Machine-learning estimates, not calculations

Q: What does ML-predicted r2SCAN+rVV10 give for Fd-3m LiZn(100) on Cmcm ZrSi2(010)?
A: The work of interfacial separation is 2.32 J m-2.

Task: estimate the ML-predicted r2SCAN+rVV10 result for Pm-3m FeRh(100) on P213 OsSi(100) (remark: this method failed a lab check: work of separation).
Answer: work of interfacial separation 4.48 J m-2

Q: What does ML-predicted r2SCAN+rVV10 give for the WB2(0001) [P63/mmc]/TaN(10-11) [P-6m2] interface?
A: The work of interfacial separation is 4.88 J m-2.

Task: estimate the ML-predicted r2SCAN+rVV10 result for P6/mmm ScB2(10-11) on Pnma Mg2SiO4(100) (remark: this method failed a lab check: work of separation).
Answer: work of interfacial separation 1.19 J m-2

Q: What does ML-predicted r2SCAN+rVV10 give for the SrMg(111) [Pm-3m]/Na3As(0001) [P63/mmc] interface (remark: this method failed a lab check: work of separation)?
A: The work of interfacial separation is 0.67 J m-2.

Q: What does ML-predicted r2SCAN+rVV10 give for the TaC(100) [Fm-3m]/TaTe4(100) [P4/mcc] interface?
A: The work of interfacial separation is 0.76 J m-2.

Task: estimate the ML-predicted r2SCAN+rVV10 result for a film of Sc(0001) on Mo-terminated A15-structured Mo3Si(110) (remark: this method has passed no lab check, and failed one on pairs that react).
Answer: work of separation (WoS) 4.05 J m-2

Q: What does ML-predicted r2SCAN+rVV10 give for the ZrB12(100) [Fm-3m]/CaSb2O6(10-12) [P-31m] interface (remark: this method failed a lab check: work of separation)?
A: The work of interfacial separation is 1.97 J m-2.